Estimated by a model fitted to DFT

| Crystal | Functional | Remark | Work of separation [J/m²] |
|---|---|---|---|
| fcc Co(100) on a tetragonal BaS₃(001) substrate | surrogate r2SCAN+rVV10 | this method failed a lab check: work of separation | 2.8 |
| fcc Au(110) on a Chevrel-phase Mo₃Te₄(10-11) substrate | surrogate r2SCAN+rVV10 | - | 1.21 |
| bcc Li(110) on a fcc Pt(100) substrate | surrogate r2SCAN+rVV10 | - | 4.2 |
| anti-ThCr2Si2-type La₂BiO₂(101) on a hexagonal Mg(0001) substrate | surrogate r2SCAN+rVV10 | - | 1.19 |
| I4/m Zr5Te4(100) on Fd-3m LaMg2(110) | surrogate r2SCAN+rVV10 | - | 1.06 |
| tetragonal Mo₂B(211) on a hexagonal Ho(0001) substrate | surrogate r2SCAN+rVV10 | - | 3.66 |
| Pm-3n V3Sn(110) on Fm-3m LaH2(111) | surrogate r2SCAN+rVV10 | - | 2.37 |
| cubic TiRu(100) on a rhombohedral KLaTe₂(01-12) substrate | surrogate r2SCAN+rVV10 | this method failed a lab check: work of separation | 1.53 |
| cubic Ba₃SnO(100) on a tetragonal ThOS(001) substrate | surrogate r2SCAN+rVV10 | this method failed a lab check: work of separation | 1.23 |
| orthorhombic Ba₃P₄(010) on a chalcopyrite-type CuPN₂(110) substrate | surrogate r2SCAN+rVV10 | - | 1.27 |
| fcc Pt(111) on a tetragonal Pb₂ZrTiO₆(110) [perovskite (100)] substrate | surrogate r2SCAN+rVV10 | this method failed a lab check: work of separation | 1.41 |
| P42/mnm RuO2(100) on Pm-3m LaSn3(110) | surrogate r2SCAN+rVV10 | - | 2.39 |
| NaCl-type LaBi(100) on a B2 TiRe(100) substrate | surrogate r2SCAN+rVV10 | - | 2.32 |
| CaCu5-type YCo₅(0001) on a bcc V(110) substrate | surrogate r2SCAN+rVV10 | - | 5.23 |
| tetragonal HfO₂(101) on an antiperovskite Na₃OCl(110) substrate | surrogate r2SCAN+rVV10 | - | 0.54 |
| rhombohedral Ni₃S₂(01-12) on an orthorhombic Au₂O₃(110) substrate | surrogate r2SCAN+rVV10 | this method failed a lab check: work of separation | 3.5 |
| Fd-3m ZrMo2(110) on Pnma Ca2GeO4(010) | surrogate r2SCAN+rVV10 | this method failed a lab check: work of separation | 1.78 |
| hexagonal Ti(0001) on an orthorhombic Gd₃NbO₇(100) substrate | surrogate r2SCAN+rVV10 | this method failed a lab check: work of separation | 2.73 |
| monoclinic NbSe₃(10-1) on a tetragonal CuInS₂(101) substrate | surrogate r2SCAN+rVV10 | this method failed a lab check: work of separation | 0.33 |
| tetragonal ZrS(001) on a NaTl-type LiGa(111) substrate | surrogate r2SCAN+rVV10 | - | 0.78 |
| AlF₃(01−12) (rhombohedral trifluoride structure)/Sb(0001) interface | surrogate r2SCAN+rVV10 | this method failed a lab check: a work of adhesion's change between two substrates | 0.23 |
| hexagonal Cd(10-10) on a CsCl-type ThTe(110) substrate | surrogate r2SCAN+rVV10 | - | 1.31 |
| cubic Laves phase NdPt₂(111) on a CsCl-type NdZn(100) substrate | surrogate r2SCAN+rVV10 | - | 3 |
| fcc Pt(100) on a hexagonal BaAgP(10-10) substrate | surrogate r2SCAN+rVV10 | this method failed a lab check: work of separation | 2.91 |